## Al₃Ga₆P₂Se₁₀ (space group I4̄)
ML-HSE results
estimated band gap: 0.00 eV

## AgRuF₆ (space group P3̄1c)
ML-G0W0 with spin-orbit coupling results
estimated band gap: 2.83 eV

## Sc₂HfO₅ (space group Pnnm)
ML-HSE results
estimated band gap: 5.72 eV

## Ta₉AlFe₁₀ (space group I222)
ML-HSE results
estimated band gap: 0.00 eV